Surrogate-model predictions

Compound & Functional & Remark & Interface separation energy [J/m²] \\
\hline
film of hexagonal MgB2 (10-11) on W (100) [Im-3m] & surrogate r2SCAN+rVV10 & - & 4.34 \\
film of hexagonal ZnO (10-10) on tetragonal AgTcO4 (001) & surrogate r2SCAN+rVV10 & - & 0.72 \\
Fm-3m KH(100) on F-43m BAs(110) & surrogate r2SCAN+rVV10 & - & 0.38 \\
film of tetragonal TaNi2 (112) on hexagonal TaB2 (10-11) & surrogate r2SCAN+rVV10 & - & 4.24 \\
film of SiC (110) [F-43m] on cubic NaCl (100) & surrogate r2SCAN+rVV10 & - & 0.48 \\
film of hexagonal Nb2GaC (10-10) on rhombohedral Ni3C (10-14) & surrogate r2SCAN+rVV10 & - & 2.64 \\
Pbam Ru5Si3(110) on Pnma Cr3C2(001) & surrogate r2SCAN+rVV10 & - & 5.01 \\
film of tetragonal MnIr (112) on orthorhombic Sr2Ge (100) & surrogate r2SCAN+rVV10 & this method failed a lab check: work of separation & 2.09 \\